{"formula": "junction between aluminum antimonide and cadmium sulfide grown on InP(110)", "xc": "ML-HSE06 with spin–orbit coupling", "remark": "this method failed a lab check", "VBM of AlSb relative to CdS [eV]": 2.0}